Crystal & Method & Remark & Electron barrier from the first layer into the second [eV] \\
\hline
GaAs0.375P0.625/AlP on GaAs(110) & ML-HSE06+SOC & this method failed a lab check & -0.38 \\